Estimated by a model fitted to DFT

[surrogate HSE] cubic Y2O3 (Ia-3), Al on Y's site next to interstitial Mn: binding energy E_b (> 0 is attractive) for Al_Y^{+} + Mn_i^{3+} → (Al_Y–Mn_i)^{4+} = 1.06 eV
[ML-HSE] diamond (C), interstitial N atom paired with a C self-interstitial: binding energy E_b (> 0 is attractive) for C_i^{0} + N_i^{+} → (C_i–N_i)^{+} = 5.06 eV
[ML-predicted HSE] ordered Hf0.5Zr0.5O2 (Pc), interstitial Mn atom paired with Zr-site Si, alloy in an ordered configuration (remark: shallow levels aren't counted): transition level ε(+/2+) measured from the VBM = 2.93 eV
[ML-estimated r²SCAN] 4H-SiC, Si-vacancy-assisted migration of Si-site Re, 1+ charge state: migration barrier = 5.45 eV
[surrogate HSE] ferroelectric orthorhombic HfO2, O self-interstitial paired with Hf-site As: binding energy E_b (> 0 is attractive) for As_Hf^{+} + O_i^{2-} → (As_Hf–O_i)^{-} = 1 eV
[surrogate HSE] tetragonal SrTiO3, interstitial Li atom paired with O-site Ga (remark: shallow levels aren't counted): transition level ε(2+/4+) measured from the VBM = 2.24 eV
[estimated HSE] h-BN (P63/mmc), Zn on B's site next to interstitial Cu (remark: shallow levels aren't counted): transition level ε(2-/0) measured from the VBM = 5.25 eV
[estimated HSE] alpha-Al2O3, Al-site Y paired with Al-site Re (remark: shallow levels aren't counted): transition level ε(0/+) measured down from the CBM = 3.5 eV
[ML-predicted HSE] wurtzite AlN (P63mc), I on N's site next to interstitial O: binding energy E_b (> 0 is attractive) for I_N^{2+} + O_i^{2-} → (I_N–O_i)^{0} = 2.76 eV
[ML-predicted r²SCAN] monoclinic ZrO2, Re_i diffusion, 5+ charge state: migration barrier = 2.56 eV
[estimated HSE] quartz (SiO2) (P3221), interstitial F atom paired with O-site Te (remark: shallow levels aren't counted): transition level ε(2+/3+) measured from the VBM = 0.16 eV
[ML-estimated HSE] beta-Ga2O3 (C2/m), Si on Ga's site next to interstitial C (remark: shallow levels aren't counted): transition level ε(+/2+) measured from the VBM = 2.88 eV
[estimated r²SCAN] diamond-cubic Ge, Cr_i diffusion, neutral charge state: migration barrier = 0.52 eV
[ML-estimated HSE] CaF2 (Fm-3m), F self-interstitial paired with Ca-site Zn (remark: shallow levels aren't counted): transition level ε(3-/-) measured from the VBM = 8.58 eV
[ML-predicted HSE] bixbyite In2O3, interstitial Mn atom paired with O-site Br: binding energy E_b (> 0 is attractive) for Fermi level at the host's own trapped hole's level = -2 eV
[ML-predicted HSE] hexagonal GeO2, missing O atom paired with O-site I: binding energy E_b (> 0 is attractive) for neutral defects = 1.11 eV